Estimated by a model fitted to DFT

ML-predicted r²SCAN+rVV10 gives Bi2Ir2O7(100) (Fd-3m)/Mo(100) (Im-3m) a work of separation of 4.03 J/m^2. ML-predicted r²SCAN+rVV10 gives GeTe(100) (Fm-3m)/SrHfO3(010) (Pnma) a work of separation of 0.94 J/m^2. ML-predicted r²SCAN+rVV10 predicts that Pm-3m RbAu(110) on Fd-3m ZnCr2O4(100) has a work of separation of 1.39 J/m^2. ML-predicted r²SCAN+rVV10 gives HfSi(001) (Pnma)/RhSi(111) (P2_13) a work of separation of 3.51 J/m^2. ML-predicted r²SCAN+rVV10 predicts that K2Te(110) (Fm-3m)/Sr3SiO(100) (Pnma) has a work of separation of 0.43 J/m^2. ML-predicted r²SCAN+rVV10 gives Th(100) (Fm-3m)/AuZn(100) (Pm-3m) a work of separation of 3.12 J/m^2. ML-predicted r²SCAN+rVV10 gives I4/mmm In(001) on P42/mnm MoO2(001) a work of separation of 1.06 J/m^2. ML-predicted r²SCAN+rVV10 predicts that AlB2(0001) (P6/mmm)/NiSi2(111) (Fm-3m) has a work of separation of 1.71 J/m^2. ML-predicted r²SCAN+rVV10 gives Na2HgO2(110) (I4/mmm)/Ba4As2O(110) (I4/mmm) a work of separation of 0.53 J/m^2. ML-predicted r²SCAN+rVV10 predicts that LaCu2(10-10) (P6/mmm)/ZnS(111)A (F-43m) (remark: this method failed a lab check: work of separation) has a work of separation of 1.75 J/m^2. ML-predicted r²SCAN+rVV10 gives LaBi(100) (Fm-3m)/NbAu2(10-10) (P6/mmm) a work of separation of 2.45 J/m^2. ML-predicted r²SCAN+rVV10 gives Y3Ge4(001) (Cmcm)/Lu(10-11) (P6_3/mmc) a work of separation of 2.55 J/m^2. ML-predicted r²SCAN+rVV10 predicts that P4/mmm MnPt(101) on I41/amd Sn(100) has a work of separation of 2.2 J/m^2. ML-predicted r²SCAN+rVV10 gives YB2(10-11) (P6/mmm)/Ca3SnO(100) (Pm-3m) (remark: this method failed a lab check: work of separation) a work of separation of 1.27 J/m^2. ML-predicted r²SCAN+rVV10 gives AlTi4N3(0001) (P6_3/mmc)/Os(10-11) (P6_3/mmc) a work of separation of 6.7 J/m^2. ML-predicted r²SCAN+rVV10 gives YP(100) (Fm-3m)/GaAs(100) (F-43m) (remark: this method failed a lab check: work of separation) a work of separation of 1.25 J/m^2. ML-predicted r²SCAN+rVV10 predicts that SrNbO3(010) (Pnma)/BaZrO3(100) (Pm-3m) (remark: this method failed a lab check: work of separation) has a work of separation of 2.87 J/m^2. ML-predicted r²SCAN+rVV10 predicts that NbIr3(110) (Pm-3m)/Co2MnSn(100) (Fm-3m) has a work of separation of 5.16 J/m^2. ML-predicted r²SCAN+rVV10 predicts that Pt(001)/Ta2C(01−12) (anti-CdI2 structure) (remark: this method has passed no lab check, and failed one on pairs that react) has a work of separation of 5.31 J/m^2. ML-predicted r²SCAN+rVV10 gives Ta2B(101) (I4/mcm)/Fe(110) (Im-3m) a work of separation of 4.57 J/m^2. ML-predicted r²SCAN+rVV10 predicts that Cr3C2(101) (Pnma)/Ru(10-10) (P6_3/mmc) has a work of separation of 5.68 J/m^2. ML-predicted r²SCAN+rVV10 gives Fd-3m LaNi2(111) on Fm-3m PtIn2(110) a work of separation of 2.31 J/m^2. ML-predicted r²SCAN+rVV10 predicts that Ir(001)/GaN(11−20) (wurtzite structure) (remark: this method failed its lab check) has a work of separation of 2.75 J/m^2. ML-predicted r²SCAN+rVV10 predicts that LiI(111) (Fm-3m)/Ag2SiO3(001) (P2_12_12_1) has a work of separation of 0.99 J/m^2. ML-predicted r²SCAN+rVV10 gives Al(110) (Fm-3m)/ZnAl2O4(100) (Fd-3m) (remark: this method failed a lab check: work of separation) a work of separation of 2.31 J/m^2. ML-predicted r²SCAN+rVV10 predicts that Im-3m W(110) on Pmc21 AlInN2(010) [wurtzite (10-10)] (remark: this method failed a lab check: work of separation) has a work of separation of 2.94 J/m^2. ML-predicted r²SCAN+rVV10 gives I41/amd Mo2N(001) on C2/m CuAl(11-2) a work of separation of 2.75 J/m^2. ML-predicted r²SCAN+rVV10 gives Ag(001) on MgB2(10−11) (aluminium diboride structure) (remark: this method has passed no lab check, and failed one on pairs that react) a work of separation of 2.02 J/m^2. ML-predicted r²SCAN+rVV10 gives Al(001)/Mo-ended SrMoO3(001) (cubic perovskite structure) (remark: this method has passed no lab check, and failed one on pairs that react) a work of separation of 2 J/m^2. ML-predicted r²SCAN+rVV10 predicts that MoO2(100) (P4_2/mnm)/Ti3SiC2(0001) (P6_3/mmc) has a work of separation of 4.32 J/m^2. ML-predicted r²SCAN+rVV10 gives Bi2Ru2O7(110) (Fd-3m)/VFeSb(110) (F-43m) (remark: this method failed a lab check: work of separation) a work of separation of 2.73 J/m^2. ML-predicted r²SCAN+rVV10 predicts that R3m GeTe(11-20) on P-3m1 PtS2(0001) has a work of separation of 0.31 J/m^2.